Surrogate-model predictions

compound, space group, case, functional, result
h-BN, P63/mmc, 1NN complex of one Ti atom in place of a host B atom with B occupying one N site, surrogate HSE06, binding energy (positive if they attract) (Fermi level at the valence band's top) 0.71 eV
InGaZnO4, P2/m, "Ca_In-Si_In pair, an ordered alloy", ML-HSE06, binding energy for Ca_In(0) + Si_In(+1) → Ca_In–Si_In(+1) 0.5 eV
beta-Si3N4, -, 1NN complex of the Ba_Si substitutional defect with a single I atom replacing N, ML-estimated HSE06, neutral binding energy 6.38 eV
zinc-blende GaAs, -, nearest-neighbor pair of a Ta_Ga substitution and a C atom occupying an As site, ML-estimated HSE06, binding energy (positive if they attract) (between neutral defects) 1.36 eV